Output of a DFT surrogate for known or invented materials (not simulated directly).

We ran an ML model of a learned potential on amorphous Ta42Si34Sc18Ti6 oxide and found that its mass density (ρ) is 4.74 g/cm^3.